{"compound": "Sc2IrO5", "space_group": "P21/c", "method": "ML-r2SCAN", "absolute spin polarisation at the Fermi level [%]": 26.4}